# ML estimates for real and hypothetical materials

At the ML-r²SCAN level, Mn10V2Fe15 [P-1] shows a longitudinal elastic wave velocity (vl) of 5.47 km/s.

At the ML-r²SCAN level, Ca2HfO4 [Pbam] shows a frequency of the highest polar LO mode of 661 cm^-1.

According to ML-r2SCAN shifted to the HSE06 gap, Mg2SiO4 [Pbam] has a n∞ of 1.71.

At the ML-r²SCAN level, Co2LiF8 [P21/c] (at a temperature of 300 K) shows an anharmonic linewidth/frequency (heat-capacity-weighted, %) of 4.95.